Crystal	Space group	Case	Theory	Remark	E(0/−) - E_VBM [eV]
Ba2 Ge1	Pnma, no. 62	point defect K_Ba	ML-hybrid DFT (HSE06)	further charges may be stable	0.0
Ca1 Cu2 S2	P-3m1, no. 164	point defect Li_Ca	ML-r2SCAN with HSE06 band edges	further charges may be stable	0.0
C1 Hg1 N2	I-4m2, no. 119	point defect Li_Hg	ML-r2SCAN with HSE06 band edges	further charges may be stable	0.6
Sr2ZnO3	Pnma	Al on Zn's site	ML-r2SCAN with HSE06 band edges	further charges may be stable	4.3
Al2 In1 Sb3	Cc, no. 9	point defect Cr_Al	ML-hybrid DFT (HSE06)	further charges may be stable	0.5
lapieite (CuNiSbS3)	-	point defect Cu_Ni	ML-hybrid DFT (HSE06)	further charges may be stable	1.0
As2 Ba1 O8 Sr2	R-3m, no. 166	point defect Pd_Sr	ML-r2SCAN with HSE06 band edges	further charges may be stable	3.9
Ag1 Au2 Cu1 F10	P-1, no. 2	point defect Ho_Au	ML-hybrid DFT (HSE06)	further charges may be stable; 4f levels left out	1.9
Bi1 Sb7 Te12	C2/m, no. 12	point defect C_Sb	ML-DD-RSH-CAM	further charges may be stable	0.0
Mg1 N2 Zr1	R-3m, no. 166	point defect Nb_Zr	ML-hybrid DFT (HSE06)	further charges may be stable	2.2
CuGa2AsS2	I-4m2	Ni on As's site	ML-hybrid DFT (HSE06)	further charges may be stable	0.4
Cd1 Se1 Te4 Zn4	Imm2, no. 44	point defect Li_Cd	ML-hybrid DFT (HSE06)	further charges may be stable	0.0
Cu2 Hg1 Se1 Si1 Te3	Cm, no. 8	point defect Li_Hg	ML-r2SCAN+rVV10 with HSE06 band edges	further charges may be stable	0.0
cubic ZnO2	-	point defect S_O	ML-r2SCAN with HSE06 band edges	further charges may be stable	3.4
Ag1 S2 Y1	P2_1/c, no. 14	point defect V_S	ML-hybrid DFT (HSE06)	further charges may be stable	2.2
As1 P1 Pt1	P2_1/c, no. 14	point defect C_P	ML-hybrid DFT (HSE06)	further charges may be stable	0.0